Estimated by a model fitted to DFT

A pair made of Li incorporated on the Hf sublattice and Ti incorporated on the Hf sublattice in hafnium oxide in No. 29 was studied in surrogate HSE06, where its binding energy (positive if they attract) (Li_Hf(-3) + Ti_Hf(0) → Li_Hf–Ti_Hf(-3)) equals 0.38 eV.